Surrogate-model predictions

ML-predicted r2SCAN+rVV10 gives rhombohedral NiBr<sub>2</sub> (0001) on a cubic PbSe (100) substrate an ideal work of separation (W<sub>sep</sub>) of 0.3 J m-2. ML-predicted r2SCAN+rVV10 gives orthorhombic MgB<sub>7</sub> (010) on an orthorhombic SrHfO<sub>3</sub> (001) substrate an ideal work of separation (W<sub>sep</sub>) of 2.1 J m-2.